Rough figures, taken from calculations and perturbed at random.

We report the approximate r²SCAN energy at the top of the highest solute-atom jump for vacancy-mediated indium diffusion on the zinc sublattice in zinc monoselenide (ZnSe) (singly negative) as 1.2 eV.
The approximate r²SCAN data give the barrier to long-range migration in three dimensions for vanadium migration by the vacancy mechanism in TaC (Fm-3m, rock-salt, on Ta's site, paired with a vacancy of Ta) (remark: The lowest form has the vacancy as far from the guest as the definition allows, so they may repel, and be kept together only by the definition) as about 5.2 eV.
Note on monolayer PtTe2 on Pb(100) (remark: this method failed a lab check: a barrier's change between two contacts, against spectra): φBn with approximate r2SCAN+rVV10 with HSE06 band edges is about 0.40 eV.
Modelling In for Si in plane 2 (site 2, with 4 Si as neighbours) at a contact of amorphous Ti0.50Si0.50 on Si, sample 4 with approximate r2SCAN (VASP, relaxed, spin orbit: False), one finds that the bulk-to-site segregation energy is about -0.99 eV.
